Machine-learning estimates, not calculations

crystal; theory; remark; work of separation [J/m²]
I41/amd WB(001) on Pm-3m TiRe(111); surrogate r2SCAN+rVV10; -; 5
film of zirconium monogermanide (110) on gallium arsenide (110); surrogate r2SCAN+rVV10; this method failed a lab check: work of separation; 1.5
film of nickel germanide (001) on niobium (110); surrogate r2SCAN+rVV10; -; 3.6
film of SrPd2 (111) on yttrium scandate (110); surrogate r2SCAN+rVV10; this method failed a lab check: work of separation; 1.7
TiAl-terminated antiperovskite-type Ti3AlN (111)–Cu3Au (111) interface; surrogate r2SCAN+rVV10; this method has passed no lab check, and failed one on pairs that react; 3.6
film of Cu3Au (111) on cobalt monosilicide (110); surrogate r2SCAN+rVV10; -; 2.8
C2/m Ni3Sn4(001) on Pm-3m Ti3AlC(100); surrogate r2SCAN+rVV10; -; 3.3
W5Si3-type pentatungsten trisilicide (101)–nickel monoaluminide (110) interface; surrogate r2SCAN+rVV10; this method has passed no lab check, and failed one on pairs that react; 3.5
MnP-type nickel monosilicide (111)–Pt3Sn (111) interface; surrogate r2SCAN+rVV10; this method has passed no lab check, and failed one on pairs that react; 3.1
film of holmium arsenide (100) on titanium diboride (10-11); surrogate r2SCAN+rVV10; -; 1.9
film of nickel (111) on niobium monoboride (001); surrogate r2SCAN+rVV10; -; 4.3
film of pentatungsten trisilicide (100) on trichromium silicide (100); surrogate r2SCAN+rVV10; -; 3.5